Properties predicted by machine learning for materials that may not exist.

When the (010) surface of TaAlVGaI10 (space group Pccm) is calculated with ML-r2SCAN+rVV10, the IP is 5.62 eV. When C15 ZrW₂(100) covered by orthorhombic ZrSi(001) is calculated with ML-r2SCAN+rVV10 (remark: this method failed a lab check), the W_sep is 4.46 J/m². When Sr and Cr on each other's sites in cubic Cr₂SrTe₄ (space group Fd3̄m) (charge: 0) is calculated with ML-r²SCAN, the site-exchange energy for two neighboring atoms is 1.88 eV. We ran ML-r²SCAN on orthorhombic LaPd₃Pt₂ (041) (space group Cmmm) and found that its specific surface energy is 1.58 J/m². When Ga₀.₄₃₇₅In₀.₅₆₂₅As/In₀.₂₅Al₀.₅Ga₀.₂₅As₀.₉₃₇₅Sb₀.₀₆₂₅, (001) orientation, at the in-plane lattice constant of InP is calculated with ML-HSE06+SOC (remark: this method failed a lab check), the conduction band offset ΔEc (positive if lower in In₀.₅₆₂₅Ga₀.₄₃₇₅As) is 0.57 eV. When monoclinic La₂GdScO₆ (space group Pc) is calculated with ML-r2SCAN+U, the heat of formation is -3.80 eV atom⁻¹. When BeAlPSe (space group P3m1) is calculated with ML-r2SCAN+rVV10 (remark: without LO-TO splitting), the top zone-centre optical mode is 562 cm^-1. When amorphous Si₉Sb₉S₈₂ is calculated with ML-r2SCAN+D3 (remark: a learned potential made the glass), the predicted Eg excluding tail states is 2.06 eV. We ran ML-HSE on amorphous 76SiO₂·24SrO (remark: a learned potential made the glass) and found that its predicted band gap including tail states is 5.40 eV. When monoclinic K₃OsTe₄(TeH)₂ (space group P2₁/m) is calculated with ML-r²SCAN, the hole effective mass mh* is 1.35 mₑ. We ran ML-r2SCAN+rVV10 with HSE06 band edges on Hg vacancy in HgO (space group P3221) (in the growth that favours it most) (remark: further charges may be stable) and found that its defect formation energy at mid-gap is 2.74 eV. We ran ML-r2SCAN with HSE06 band edges on Ti3AlC2 on AlGaSb2(001) (remark: this method failed a lab check) and found that its φBn is 0.46 eV. When Hf5Si3 on H-terminated diamond(110) is calculated with ML-r2SCAN with HSE06 band edges (remark: this method failed a lab check), the φBn is 4.89 eV. When Y6CuGa (space group F4132) is calculated with ML-r²SCAN, the heat of formation is -0.18 eV atom⁻¹. When cubic MgS(100) with a TaN(112̄0) [P6̄m2] overlayer is calculated with ML-r2SCAN+rVV10 with HSE06 band edges (remark: this method failed a lab check), the φBn is 1.25 eV. We ran ML-r2SCAN+rVV10 on α-CdP₂(100) covered by cubic YMg(110) (remark: this method failed a lab check) and found that its W_sep is 1.72 J/m². We ran an ML model of a dielectric-dependent hybrid+SOC on PbHfO₃/PbTiO₃, (001) orientation, at the in-plane lattice constant of NaTa₀.₇₅Sb₀.₂₅O₃ (remark: this method failed a lab check) and found that its valence band offset ΔEv (positive if lower in PbTiO₃) is -0.27 eV. When amorphous Te62La38 oxide is calculated with an ML model of a learned potential, the mass density (ρ) is 5.11 g/cm^3. We ran ML-r2SCAN with HSE06's shift on amorphous Lu₁₃Ga₁₁Se₇₆ (remark: a learned potential made the glass; this method failed a lab check) and found that its predicted optical gap E_opt from Tauc extrapolation is 1.54 eV. When Pt(111) bonded to α-cristobalite-type SiO₂(001) is calculated with ML-r2SCAN+rVV10 (remark: this method failed a lab check), the W_sep is 1.76 J/m². When V3SiN6 (space group P-31m) is calculated with ML-r²SCAN, the predicted Eg is 0.00 eV. When cubic Ba₂Mg₃Nb₁₈Ga₃Si₇ (space group Pm3̄) is calculated with ML-r²SCAN, the predicted Eg is 0.00 eV. When amorphous 49In₂O₃·43.3Ga₂O₃·7.7MgO is calculated with ML-r2SCAN+rVV10 (remark: a learned potential made the glass), the mass density (ρ) is 6.10 g/cm^3. We ran ML-r²SCAN on monoclinic Si₂O₃Se (space group P2₁/m) and found that its ion-clamped dielectric constant (r²SCAN) is 2.88. When monoclinic CaYRhGe₂ (space group C2/m) is calculated with ML-r²SCAN, the predicted Eg is 0.00 eV. We ran ML-r2SCANh on orthorhombic SrCdLu₄O₈ (space group Imm2) and found that its predicted Eg is 3.74 eV. We ran ML-HSE on K2Rb2CaZnF8 (space group R3m) and found that its high-frequency dielectric constant is 1.99. We ran ML-r2SCAN+rVV10 on amorphous Ge₉Te₃₈Se₅₃ (remark: a learned potential made the glass) and found that its ΔE_form is 0.03 eV atom⁻¹. We ran ML-HSE06+SOC on In₀.₅Al₀.₁₂₅Ga₀.₃₇₅As/In₀.₁₈₇₅Al₀.₇₅Ga₀.₀₆₂₅As₀.₈₁₂₅Sb₀.₁₈₇₅, (001) orientation, at the in-plane lattice constant of GaSb (remark: this method failed a lab check) and found that its conduction band offset ΔEc (positive if lower in In₀.₅Al₀.₁₂₅Ga₀.₃₇₅As) is 0.74 eV. When Pnma Co2Si(101) on Fm-3m CaS(100), fit 2 is calculated with ML-r2SCAN+rVV10 with HSE06 band edges (remark: this method failed a lab check), the φBn is 0.91 eV. We ran ML-r2SCAN+rVV10 with HSE06 band edges on the ML SnS₂/Cu(111) interface (remark: this method failed a lab check) and found that its φBn is 0.25 eV. When monoclinic GaTi₆VO₁₆ (010) (space group Pm) is calculated with ML-r²SCAN, the IP is 7.66 eV.